Predictions of a model fitted to DFT for known or invented materials (not calculations).

Within ML-r2SCAN+rVV10 shifted to the HSE06 gap, trigonal CaSr₂F₆ (P3₂) is found to have an α_dir(589 nm) of 0.0 per μm.